Estimates, from a fitted model

compound | ML-estimated energy gap [eV]
TlCrTe1.7Se0.3: 0.19
orthorhombic Ca1.98Cu0.02SnO4 (space group Pnma, #62): 4.74
K4P3S15: 2.85
cubic Ba0.75Sr0.25O (space group Fm-3m, #225): 4.22
Te2BiSe2Br3: 1.22
Ca2O5S2Sc2Sr3: 3.27
Mg0.8Be0.2SiN2: 5.85
Al3GdSe6: 2.44
RbH3C2S3: 3.87
Ag2FeS4Si: 2.14
Lu2Mn3S12Sb4: 1.21
perovskite ErO3Sc: 5.86
Sr0.95Eu0.05HgS2: 2.12
K0.4Rb0.6O2: 1.82
Ga1.54Al0.46Se3: 2.48
Ir0.67Se1.8Te0.2: 0.68